Machine-learning estimates, not calculations

ML-predicted r²SCAN+rVV10 predicts that LaPt2 (111) on a SiC2N4 (111) substrate (remark: this method failed a lab check: work of separation) has a work of separation of 1.84 J/m².
ML-predicted r²SCAN+rVV10 predicts that Pd (100) on a cubic GeTe (110) substrate (remark: this method failed a lab check: work of separation) has a work of separation of 2.72 J/m².
ML-predicted r²SCAN+rVV10 predicts that Cu6Sn5 (110) on a Sr2Si (001) substrate (remark: this method failed a lab check: work of separation) has a work of separation of 1.61 J/m².
ML-predicted r²SCAN+rVV10 predicts that Cu2O (110) on a Rb2PbCl6 (110) substrate has a work of separation of 1.13 J/m².
ML-predicted r²SCAN+rVV10 predicts that a CoAl (110) coating on MgAl2O4 (001) (remark: this method failed a lab check: a work of adhesion's change between two substrates) has a work of separation of 0.74 J/m².
ML-predicted r²SCAN+rVV10 predicts that HfTe2 (0001) on a FePt (101) substrate has a work of separation of 0.9 J/m².
ML-predicted r²SCAN+rVV10 gives Ni3S2 (10-11) on a NaTmS2 (10-14) substrate (remark: this method failed a lab check: work of separation) a work of separation of 1.23 J/m².
ML-predicted r²SCAN+rVV10 gives Mo (110) on a hexagonal Co (0001) substrate a work of separation of 5.14 J/m².